ML estimates for real and hypothetical materials (not calculations).

[ML-DFT-r2SCAN] β-Ga2O3(001) with a Tb overlayer: γ_int = -6.52 J/m2
[ML-DFT-r2SCAN] 6H-SiC(000-1) with a MgGa2 overlayer: γ_int = 1.40 J/m2
[ML-DFT-r2SCAN] NiAs2 on BAs(001): γ_int = 1.05 J/m2
[ML-DFT-r2SCAN] O-terminated diamond(111) with an AuSn overlayer: γ_int = -1.93 J/m2
[ML-DFT-r2SCAN] Ge(001) with a NbIr3 overlayer: γ_int = 1.07 J/m2
[ML-DFT-r2SCAN] MoB on Si(111): γ_int = 1.51 J/m2
[ML-DFT-r2SCAN] GaN(000-1) with a ScGa overlayer: γ_int = -0.05 J/m2
[ML-DFT-r2SCAN] AlGaN2(000-1) with a PtBi overlayer: γ_int = 2.05 J/m2
[ML-DFT-r2SCAN] β-Ga2O3(001) with a Ni5Ga3 overlayer: γ_int = 1.55 J/m2
[ML-DFT-r2SCAN] BP(110) with an ErGa2 overlayer: γ_int = 1.21 J/m2
[ML-DFT-r2SCAN] MgRh on ZnTe(001): γ_int = 0.15 J/m2
[ML-DFT-r2SCAN] ZnO(0001) with a VIr3 overlayer: γ_int = 1.54 J/m2
[ML-DFT-r2SCAN] AlGaN2(0001) with a Zr2Si overlayer: γ_int = -0.41 J/m2
[ML-DFT-r2SCAN] ZnO(0001) with a Pd overlayer: γ_int = 1.33 J/m2
[ML-DFT-r2SCAN] AlGaSb2(110) with a Ti3Cu4 overlayer: γ_int = 0.22 J/m2
[ML-DFT-r2SCAN] Ge(111) with a NiGa overlayer: γ_int = 0.71 J/m2
[ML-DFT-r2SCAN] HfSi2 on ZnO(000-1): γ_int = -3.13 J/m2
[ML-DFT-r2SCAN] Si(001) with a La2Sn5 overlayer, with Hf segregated at the interface: γ_int = 0.47 J/m2
[ML-DFT-r2SCAN] Ag3In on AlP(110): γ_int = 0.95 J/m2
[ML-DFT-r2SCAN] In2AsP(001) with a W5Si3 overlayer: γ_int = 1.34 J/m2
[ML-DFT-r2SCAN] O-terminated diamond(001) with a Ti2AlC overlayer: γ_int = -6.49 J/m2
[ML-DFT-r2SCAN] ZnTe(110) with a TiC overlayer: γ_int = 0.82 J/m2
[ML-DFT-r2SCAN] Ga2AsSb(001) with a Sc3In overlayer: γ_int = -1.44 J/m2
[ML-DFT-r2SCAN] TaRh3 on Cd2SeTe(110): γ_int = 1.20 J/m2
[ML-DFT-r2SCAN] GaN(0001) with a ScSb overlayer: γ_int = 0.15 J/m2
[ML-DFT-r2SCAN] CdSe(0001) with a TiTe overlayer: γ_int = -0.61 J/m2
[ML-DFT-r2SCAN] TaNi3 on Ga2AsSb(001): γ_int = 0.92 J/m2
[ML-DFT-r2SCAN] SiGe(001) with a MoAl5 overlayer: γ_int = 1.14 J/m2
[ML-DFT-r2SCAN] CdZnTe2(110) with an α-FeSi2 overlayer: γ_int = 1.82 J/m2
[ML-DFT-r2SCAN] GaAs(001) with a ZrH overlayer: γ_int = -0.52 J/m2
[ML-DFT-r2SCAN] InAlP2(001) with a TiRu overlayer: γ_int = 0.69 J/m2
[ML-DFT-r2SCAN] AlAs(001) with a LaIr5 overlayer: γ_int = -0.40 J/m2